The following values are all machine-learning estimates of the named functional's results, rather than calculations or measurements. Some random noise has been added.

The ML-estimated HSE06 value of the binding energy (drop in energy from two distant neutral defects to one neutral pair) for the 1NN complex of the S_Si substitutional defect with Mo occupying one Si site in silicon is 2.2 eV.
ML-estimated HSE06 | a single N3V defect in silicon after capturing an extra Ta atom between lattice sites | incremental binding energy (separate cluster and interstitial minus the combined complex, all neutral) | 1.6 eV
Next is the vacancy-dopant cluster As2ZnV in Si (Fd-3m), where ML-estimated HSE06 puts the total association energy (energy released when the vacancy and all dopants come together, all species neutral) at about 5.42 eV.
Our ML-estimated HSE06 estimate of the neutral-state binding energy for one Ba atom in place of a host Si atom adjacent to Ta at a site normally held by Ge in SiGe is 3.0 eV.
Note on the vacancy-dopant cluster PV in germanium with Pd at an interstitial site attached: incremental binding energy (separate cluster and interstitial minus the combined complex, all neutral) with ML-estimated HSE06 is 2.79 eV.
The table lists the ML-estimated HSE06 defect-defect binding energy for a complex of Li on the Ge sublattice and one F atom in an interstitial position at nearest-neighbour separation in germanium (remark: all defects neutral) as 1.5 eV.
What does ML-estimated HSE06 give for the defect-defect binding energy of the first-neighbour pair formed by Te at a site normally held by Si and an interstitial W atom in silicon (remark: all defects neutral)? about 0.3 eV.
Next is interstitial Li attached to a vacant site bordered by one C in substitutional positions in Si (Fd-3m) (remark: all defects neutral), where ML-estimated HSE06 puts the interstitial trapping energy at 2.32 eV.
Checked the ML-estimated HSE06 cluster binding energy (isolated neutral vacancy and dopants minus the neutral cluster) for a cluster of one B and one S substituted next to a vacancy in silicon and got about 3.7 eV.
For reference, the ML-estimated HSE06 total binding energy (neutral cluster relative to all its separate neutral parts, positive if bound) for a vacant site bordered by one Al and two Ga in substitutional positions in Ge (Fd-3m) is about 1.6 eV.
For Cr at a site normally held by Si and Ag on a host lattice site side by side in Si (Fd-3m), the ML-estimated HSE06 pairing energy (isolated neutral defects minus neutral pair, positive if bound) is 0.46 eV.
